Estimates, from a fitted model

Columns: ML-estimated band gap [electronvolts]; ML-estimated linear thermal expansion coefficient [10⁻⁶/K]; ML-estimated Debye temperature [K]; ML-estimated melting point [K]
Rb3Sb0.4Bi1.6Cl9 is 2.81 33 158 872
LiSiB5.7Rh0.3 is 2.07 6.7 908 1929
LiSb (P21/c) is 0.63 26 225 808
ZnAlAsS is 2.50 6.4 352 1751
Mo4Ho2Dy4S17 is 1.19 10 305 1703
Cs2HgSn2Se6 is 1.92 20 131 908
CsLuCdS3 is 3.22 18 190 1501
RhPrSe3 is 0.72 12 255 1590
Na4Ge2S5 is 3.09 23 276 949
CaNaSb is 1.37 22 267 1350
Ag8H5N4Cl is 2.04 21 197 736
Ga1.48Sb0.52Se0.15 is 0.70 14 227 666
MnB0.01C1.99S2N2 is 4.23 16 250 715
zinc indate is 3.07 7.5 431 2098
Tl4TiSe4 is 1.36 19 119 803
Mg2La2GeO7 is 5.20 10 482 1903
K1.2Rb2.8Be3O5 is 4.44 19 323 1301
SmYO3 is 5.39 9 446 2478
TaTl3Se4 is 1.75 21 104 896
Ag4Ge3S7 is 2.14 9 223 952
RbSn2GaS6 is 2.72 14 216 1059
Al4In0.22Ga0.78AgS8 (P-42m) is 3.20 7.8 321 1410
Ba2SiSe3F2 is 2.96 17 221 1314
PtP2S9 is 1.89 21 196 655